Surrogate-model predictions for materials that may not exist:

La(H2PO4)3 (R3c) / ML-r²SCAN (remark: without LO-TO splitting) / ω_max(Γ) 3617 cm-1
trigonal Ag2SbPS2 (No. 151) / ML-r2SCAN and r2SCAN+rVV10 / εs 14.0
Si0.09375Ge0.90625/Si0.96875Ge0.03125 on Si(001) / ML-HSE06 + SOC (remark: this method failed a lab check) / ΔEv (Si0.09375Ge0.90625 relative to Si0.96875Ge0.03125) 0.92 eV
ML GaTe contacted by CoSi2(111) / ML-r2SCAN+rVV10 / unrelaxed separation energy per unit area 0.33 J m⁻²
PbNi2F8 (P4/mcc) / ML-HSE06 / high-frequency dielectric constant ε∞ 2.60
a-P0.7Tm0.3O2.2 on GaN / ML-r2SCAN with hybrid band edges (remark: a learned potential made the glass; this method failed a lab check; 4f levels left out) / ΔEc (P0.7Tm0.3O2.2 relative to GaN) 4.25 eV
interface between Zr6FeAl2 and InGaAs2(110) / ML-r²SCAN / γ_int -0.50 J m⁻²
hexagonal CaB3F12 (No. 176) / ML-r²SCAN / estimated energy band gap 0.00 eV
GePSe (Pnna) / ML-r2SCAN+rVV10 / modulus of rigidity (G) 18.4 GPa
a-Ag34Ba22Te22Se22 / ML-r2SCAN with HSE06's shift (remark: a learned potential made the glass; this method failed a lab check) / estimated Tauc gap 1.62 eV
bcc Cr, single bismuth impurity atom / ML-r²SCAN / dissolution energy from the elemental solute 2.97 eV
interface between ReB2 and AlN(000-1) / ML-r2SCAN with HSE06 band edges (remark: this method failed a lab check) / n-type Schottky barrier height 2.29 eV
GaCo5Ge2Pd3 (R-3m) / ML-r²SCAN / estimated energy band gap 0.00 eV
orthorhombic AlFe2PrSi2 (No. 65) / ML-r²SCAN / Drude plasma frequency calculated with r2SCAN 2.33 eV
a-SiO2/a-HfO2 (oxide layer: 50% Rb + 50% Y) / ML-r²SCAN (remark: a learned potential made the glass; this method failed a lab check; the HfO2 is largely crystalline) / gate threshold voltage shift -1.264 V
amorphous Hf64C29Si7 oxide / ML-r2SCAN+rVV10 (remark: a learned potential made the glass) / modulus of elasticity 108 GPa
orthorhombic Zn2BaO3 (No. 71), Zn-site Cu (Cu_{Zn}), in the growth limit that most favours this defect / ML-r2SCAN with HSE06 band edges (remark: further charges may be stable) / formation energy with the Fermi level at midgap 0.19 eV
a-Lu0.61Si0.39O0.795N0.6 / ML-r2SCAN+rVV10 (remark: a learned potential made the glass) / mass per unit volume 7.18 g cm⁻³
orthorhombic Ba5Sb2O2 (No. 46), (0 1 0) surface / ML-r2SCAN+rVV10 / surface formation energy 0.57 J m⁻²
tetragonal SnAl2Se4 (No. 79) / ML-HSE06 / estimated energy band gap 2.37 eV
CaMg3MnCl10 (R-3m) / ML-r2SCAN+rVV10 / estimated energy band gap 3.95 eV
Ta8Mo7S (P4mm), (111) surface / ML-r2SCAN+rVV10 / work function 4.24 eV
C20H24CuN2O4 (P-1) / ML-r2SCAN+rVV10 / CBM effective mass 23.2 m0
orthorhombic HfAgKO3 (No. 54) / ML-r²SCAN / modulus of rigidity (G) 33.1 GPa